Machine-learning estimates, not calculations

{"compound": "MoP (10-11) [P-6m2] covered by InTe (100) [Fm-3m]", "method": "ML-predicted r2SCAN+rVV10", "work of separation (WoS) [J/m²]": 1.65}
{"compound": "Pnma Co2Si(101) on R-3m KPrS2(0001)", "method": "ML-predicted r2SCAN+rVV10", "remark": "this method failed a lab check: work of separation", "work of separation (WoS) [J/m²]": 0.58}
{"compound": "Co (0001)/rutile-structured SiO2 (110) interface", "method": "ML-predicted r2SCAN+rVV10", "remark": "this method failed a lab check: a work of adhesion's change between two substrates", "interfacial cleavage energy [J/m²]": 1.16}
{"compound": "Co(0001) on RuO2(100) (rutile structure)", "method": "ML-predicted r2SCAN+rVV10", "remark": "this method has passed no lab check, and failed one on pairs that react", "interfacial cleavage energy [J/m²]": 3.08}
{"compound": "I4/mmm Pt2Si(100) on R-3m CsICl2(01-12)", "method": "ML-predicted r2SCAN+rVV10", "remark": "this method failed a lab check: work of separation", "work of separation (WoS) [J/m²]": 0.51}
{"compound": "Na (110) [Im-3m] covered by Cd (10-11) [P63/mmc]", "method": "ML-predicted r2SCAN+rVV10", "work of separation (WoS) [J/m²]": 0.88}
{"compound": "Fm-3m PtIn2(111) on Fm-3m Ir(110)", "method": "ML-predicted r2SCAN+rVV10", "work of separation (WoS) [J/m²]": 3.53}
{"compound": "P (010) [Cmce] covered by Tm (10-10) [P63/mmc]", "method": "ML-predicted r2SCAN+rVV10", "remark": "this method failed a lab check: work of separation", "work of separation (WoS) [J/m²]": 2.54}
{"compound": "I4/mcm Co2B(101) on Im-3m Li(100)", "method": "ML-predicted r2SCAN+rVV10", "work of separation (WoS) [J/m²]": 2.64}
{"compound": "Co2MnSi (111) [Fm-3m] covered by Ti3SiC2 (0001) [P63/mmc]", "method": "ML-predicted r2SCAN+rVV10", "work of separation (WoS) [J/m²]": 5.03}
{"compound": "AgInSe2 (101) [I-42d] covered by TaB (010) [Cmcm]", "method": "ML-predicted r2SCAN+rVV10", "remark": "this method failed a lab check: work of separation", "work of separation (WoS) [J/m²]": 2.78}
{"compound": "RbAu (110) [Pm-3m] covered by ZnSe (110) [F-43m]", "method": "ML-predicted r2SCAN+rVV10", "work of separation (WoS) [J/m²]": 0.59}
{"compound": "Al(001) on Mg-ended MgB2(0001) (aluminium diboride structure)", "method": "ML-predicted r2SCAN+rVV10", "remark": "this method has passed no lab check, and failed one on pairs that react", "interfacial cleavage energy [J/m²]": 2.02}
{"compound": "Ge (100) [Fd-3m] covered by Hf2Si (001) [I4/mcm]", "method": "ML-predicted r2SCAN+rVV10", "remark": "this method failed a lab check: work of separation", "work of separation (WoS) [J/m²]": 3.13}
{"compound": "AlInAs2 (100) [P-4m2] [zincblende (110)] covered by Na (110) [Im-3m]", "method": "ML-predicted r2SCAN+rVV10", "remark": "this method failed a lab check: work of separation", "work of separation (WoS) [J/m²]": 1.04}
{"compound": "CsHgF3 (110) [Pm-3m] covered by NbN (100) [Fm-3m]", "method": "ML-predicted r2SCAN+rVV10", "remark": "this method failed a lab check: work of separation", "work of separation (WoS) [J/m²]": 2.3}
{"compound": "Fe (110)/α-silicon nitride-structured Si3N4 (0001) interface", "method": "ML-predicted r2SCAN+rVV10", "remark": "this method failed its lab check", "interfacial cleavage energy [J/m²]": 2.7}
{"compound": "InSb (100) [F-43m] covered by PrH2 (110) [Fm-3m]", "method": "ML-predicted r2SCAN+rVV10", "remark": "this method failed a lab check: work of separation", "work of separation (WoS) [J/m²]": 1.21}
{"compound": "BaPd (010) [Cmcm] covered by TbAs (100) [Fm-3m]", "method": "ML-predicted r2SCAN+rVV10", "work of separation (WoS) [J/m²]": 1.01}
{"compound": "I4/mmm MoSi2(110) on P63/mmc Er(0001)", "method": "ML-predicted r2SCAN+rVV10", "work of separation (WoS) [J/m²]": 3.55}
{"compound": "BN (110) [F-43m] covered by FeP2 (001) [Pnnm]", "method": "ML-predicted r2SCAN+rVV10", "work of separation (WoS) [J/m²]": 1.23}
{"compound": "Sr3GeO (100) [Pnma] covered by Ru2Si (100) [Pnma]", "method": "ML-predicted r2SCAN+rVV10", "remark": "this method failed a lab check: work of separation", "work of separation (WoS) [J/m²]": 2.24}
{"compound": "Pm-3m ZrRh3(111) on F-43m CdTe(111)B", "method": "ML-predicted r2SCAN+rVV10", "remark": "this method failed a lab check: work of separation", "work of separation (WoS) [J/m²]": 2.09}
{"compound": "CdCl2 (0001) [R-3m] covered by Cu2HgSiSe4 (010) [Pmn21]", "method": "ML-predicted r2SCAN+rVV10", "work of separation (WoS) [J/m²]": 0.23}